natroxalate (disodium oxalate) | ML-r2SCAN meta-GGA | estimated VBM–CBM gap: 4.12 eV
CuB2O4 (P-1) | ML-r²SCAN+U | ΔHf: -2.10 eV per atom
a-Al2O3 with a Mn3Ta overlayer | ML-r2SCAN meta-GGA (remark: a learned potential made the glass) | work of separation with slabs frozen at the interface geometry: 2.63 J/m^2
ZrLa5Al (P4/mmm) | ML-r2SCAN meta-GGA | G-modulus: 19.2 GPa
single-layer WS2 contacted by NiSi2(111) | ML-r²SCAN+rVV10 with HSE06 band edges (remark: this method failed a lab check) | ΦBn: 0.75 eV
gadolinium scandate (GdScO3) (P2_12_12) | ML-r2SCAN meta-GGA | effective mass of a hole (m*h): 4.9 m_e
Gd5Sc4In3O18 (Immm) | ML-r2SCAN meta-GGA | effective mass of a hole (m*h): 2.48 m_e
silicon yttrium oxide glass (Si0.79Y0.21O1.895) | ML-r²SCAN+rVV10 (remark: a learned potential made the glass) | mass density: 2.88 g/cc
HfZr2O (C2/c), (10-1) surface | ML-r2SCAN meta-GGA | surface formation energy: 2.00 J/m^2
CsCl(110)/Sb2Se3(100) junction | ML-r²SCAN+rVV10 with HSE06 band edges | valence band offset (CsCl relative to Sb2Se3): -1.61 eV
MgCd2As2 (I4_1/acd) | ML-r2SCAN meta-GGA | ε∞: 13.1
a-Al2O3 with a NbHf overlayer, interfacial oxygen 4.5 nm⁻² | ML-r2SCAN meta-GGA (remark: a learned potential made the glass; this method failed a lab check) | gate electrode EWF: 3.74 eV